Crystal	Symmetry	Method	Result
orthorhombic RhCa3As3	Pbam	ML-r2SCAN	resistivity × MFP, worst axis 118 ×10⁻¹⁶ Ω m²
YRh4NiMg2	P4/mmm	ML-r2SCAN	E 173 GPa
tetragonal Np2Cr3Si2Ir2	P4mm	ML-r2SCAN	lowest plasma frequency ωp 1.28 eV
monoclinic Cu3TlO2	C2/m	ML-r2SCAN+U	largest atom-resolved magnetic moment 0.61 μ_B